{"compound": "orthorhombic BaCuTiO4", "space_group": "Imma", "system": "temperature: 300 K", "method": "ML-r2SCAN+U", "lattice thermal conductivity in 100 nm grains [W/(m K)]": 2.6}
{"compound": "monoclinic Rb2Y2NpS6", "space_group": "C2/m", "method": "ML-r2SCAN+rVV10", "distance to the next conduction band of its spin [eV]": 0.0}
{"compound": "NaOPbN", "space_group": "R3m", "method": "ML-r²SCAN", "electron Frohlich coupling": 0.8}
{"compound": "monoclinic KClTeOF4", "space_group": "P21", "method": "ML-r²SCAN", "total infrared intensity [km/mol]": 1799}